Machine-learning estimates, not calculations

diamond cubic Si (Fd-3m), nearest-neighbor pair of interstitial Fe and Pd at a Si site | estimated HSE06 | stabilization energy of the pair in Pd_Si(0) + Fe_i(+1) → Pd_Si–Fe_i(+1) 0.71 eV
bixbyite Sc2O3, Ti_Sc-Co_i pair | estimated HSE06 | binding energy of the neutral pair 0.69 eV
diamond (C), substitutional gold on the carbon sublattice next to oxygen replacing a carbon atom | ML-HSE06 | binding energy, neutral complex from neutral partners 5.13 eV
α-Al2O3, nearest-neighbour pair of one Ti atom in place of a host Al atom and a single Na atom replacing Al | ML-estimated HSE06 | energy released by the reaction Na_Al(-2) + Ti_Al(+1) → Na_Al–Ti_Al(-1) 1.29 eV